Estimates from a network trained on simulations for known or invented materials (not first-principles results)

We ran ML-r2SCAN on ZnAl4P4Se (Pmn2_1, #31) and found that its shear modulus μ is 46.1 GPa.